Surrogate-model predictions

ZrN(100) on top of BaPd(010)
functional: ML-r2SCAN+rVV10
interface separation energy: 0.81 J/m2

TmTl(111) on top of MgI$_2$(0001)
functional: ML-r2SCAN+rVV10
remark: this method failed a lab check: work of separation
interface separation energy: 0.53 J/m2

WSi$_2$(110) on top of ZnCl$_2$(110)
functional: ML-r2SCAN+rVV10
remark: this method failed a lab check: work of separation
interface separation energy: 0.97 J/m2

LaCuO$_3$(01$\bar{1}$2) on top of Zr$_3$Ge(100)
functional: ML-r2SCAN+rVV10
interface separation energy: 8.1 J/m2

Nb$_3$Si$_2$(100) on top of Al(111)
functional: ML-r2SCAN+rVV10
interface separation energy: 3.3 J/m2

TiC(100) on top of Pd$_3$Te$_2$(010)
functional: ML-r2SCAN+rVV10
interface separation energy: 1.73 J/m2

P-6m2 NbN(10-10) on P63/mmc Pt2B(10-10)
functional: ML-r2SCAN+rVV10
interface separation energy: 2.87 J/m2

VNi$_3$(001) on top of KNbO$_3$(100)
functional: ML-r2SCAN+rVV10
remark: this method failed a lab check: work of separation
interface separation energy: 0.73 J/m2

Mo$_2$B(001) on top of YPt$_2$(100)
functional: ML-r2SCAN+rVV10
interface separation energy: 4.07 J/m2

ScAlN$_2$(110) [wurtzite (10-10)] on top of NdPdBi(110)
functional: ML-r2SCAN+rVV10
interface separation energy: 1.87 J/m2

Im-3m Fe(110) on I4/m Ti4O5(100)
functional: ML-r2SCAN+rVV10
interface separation energy: 3.48 J/m2

MnIr(110) on top of Ta$_2$Si(211)
functional: ML-r2SCAN+rVV10
interface separation energy: 4.59 J/m2